Surrogate-model predictions for real and hypothetical materials.

[ML-r²SCAN] lithium indium fluoride LiInF4 (space group Cmc2_1, no. 36): formation energy per atom = -2.92 eV atom⁻¹
[an ML model of the study of adsorption in HSE06+D4 (starting from r2SCAN's structures)] manganese cobalt silicide Mn4Co5Si4 (space group P-43m, no. 215), (111) facet: hydrogen adsorption energy E_ads at the HSE06-D4 level = -0.98 eV
[ML-r2SCAN+rVV10] amorphous Al71Hf17Ti12 oxide (remark: a learned potential made the glass): formation energy relative to the pure elements = -3.34 eV atom⁻¹
[ML-r2SCAN with HSE06 band edges] CuGeAsS (space group R3m, no. 160), Cr at the Cu position, defect formation energy minimized over growth conditions (remark: further charges may be stable): formation energy ΔEf with the Fermi level at the center of the bandgap = 1.49 eV